A fitted model's guesses for known or invented materials

- Hf2AlSn3 (Amm2, No. 38): ML-r2SCAN free-carrier plasma frequency 3.6 eV
- InSb3O6(VO4)2 (P1, No. 1): ML-r²SCAN+rVV10 bulk modulus 66 GPa
- Ba2PdF6 (Cmce, No. 64): ML-r2SCAN shear modulus 16 GPa
- Tm2Cd3In3 (Pmmm): ML-r2SCAN ρ(300 K) 13 uOhm cm
- Si0.84Sn0.16O2 glass: ML-r²SCAN+rVV10 (remark: a learned potential made the glass) mass density (ρ) 2.8 g/cc
- Ge2S3O (Pm): ML-r2SCAN clamped-ion permittivity ε_∞ computed with the r2SCAN functional 4.5
- Pd2TiGe (I4/mmm), (110) surface: ML-r2SCAN work function Φ 4.4 eV
- TiWC2(131) surface (Amm2, No. 38): ML-r2SCAN surface energy γ 2.4 J/m^2
- CuSe2 on a N-terminated diamond (001) substrate: ML-r²SCAN with HSE06 band edges (remark: this method failed a lab check) Schottky barrier Φ_n 3.2 eV
- Mg2InSbO6 (R3, No. 146): ML-r2SCAN hole effective mass 4 m₀
- Pd6InSb (P-6m2, No. 187): ML-r2SCAN estimated bandgap energy 0.0 eV
- double perovskite Ba2HoRuO6(100) surface: ML-r2SCAN (remark: 4f levels left out) VBM depth below vacuum 3.5 eV
- Lu2Hf2O7 (C2/m, No. 12): ML-PBE0 static dielectric constant κ 10
- amorphous Zn49Sn43Ga8 oxide: ML-r²SCAN+rVV10 (remark: a learned potential made the glass) elastic modulus 115 GPa
- AgCdZrS3(20-1) surface (C2/m, No. 12): ML-r2SCAN work function Φ 4.4 eV
- Ta3Pt on amorphous Al2O3: ML-r2SCAN (remark: a learned potential made the glass) unrelaxed work of adhesion 2.9 J/m^2
- InxAl1−xP (x = 0.5625)/Al0.5Ga0.5As0.6875Sb0.3125 grown on Si(110): ML-HSE06 with spin–orbit coupling (remark: this method failed a lab check) valence band lineup (In0.5625Al0.4375P measured from Al0.5Ga0.5As0.6875Sb0.3125) -1.0 eV
- BaB2Se6 (001) (Cmce)/PbTiO3 (100) (Pm-3m), lattice match 2: ML-r²SCAN+rVV10 (remark: this method failed a lab check) work of separation (WoS) 0.4 J/m^2
- amorphous Si55Mg45 oxide: an ML model of a learned potential mass density (ρ) 2.5 g/cc
- La2Ni3(041) surface (Cmce, No. 64): ML-r2SCAN surface energy γ 1.0 J/m^2
- Ta0.71Ge0.29O2.35 glass: ML-r²SCAN with HSE06's shift (remark: a learned potential made the glass; this method failed a lab check) estimated Tauc band gap 4.9 eV
- MgZrBi(001) surface (P4/nmm, No. 129): ML-r²SCAN+rVV10 work function Φ 3.8 eV
- TiSn3O8 (Immm, No. 71), substitutional Al impurity at the Sn site: ML-HSE06 (remark: further charges may be stable) (+/0) thermodynamic transition level above the valence band edge 0.4 eV
- ThNi2 (10-11) (P6/mmm)/Si3N4 (10-10) (P31c): ML-r²SCAN+rVV10 (remark: this method failed a lab check) work of separation (WoS) 3.2 J/m^2
- Pd2B (010) (Pnnm)/La (0001) (P6_3/mmc), lattice match 2: ML-r²SCAN+rVV10 (remark: this method failed a lab check) work of separation (WoS) 3.1 J/m^2
- Y8CP3Te4 (R-3m), (10-14) surface: an ML model of the study of adsorption in HSE06+D4 (starting from r²SCAN's structures) ΔE_ads(CO) at the HSE06-D4 level -1.6 eV
- WC (10-10) (P-6m2)/SiO2 (10-10) (P3_221): ML-r²SCAN+rVV10 (remark: this method failed a lab check) work of separation (WoS) 2.4 J/m^2
- Ge0.62Si0.07Te0.31 glass: ML-r²SCAN+rVV10 (remark: a learned potential made the glass) elastic modulus 48 GPa
- TiO(SO4) (C2/c): ML-r2SCAN shear modulus 48 GPa
- amorphous As51Ta49 oxynitride with 22% N: ML-HSE06 (remark: a learned potential made the glass) estimated bandgap energy with band tails included 3.3 eV
- TbYCdSb15Pd (P-6m2, No. 187): ML-r2SCAN (remark: 4f levels left out) estimated bandgap energy 0.0 eV
- Zr2InN (0001) (P6_3/mmc)/BiInO3 (010) (Pna2_1) Schottky contact: ML-r²SCAN+rVV10 with HSE06 band edges (remark: this method failed a lab check) Schottky barrier Φ_n 1.6 eV